Q: What does ML-r²SCAN give for amorphous La63Zn37 oxide (remark: a learned potential made the glass)?
A: The ε(0) is 22.4.

Task: estimate the ML-r²SCAN result for amorphous Sb20Se37S29Te14 (remark: a learned potential made the glass).
Answer: ε(0) 19.4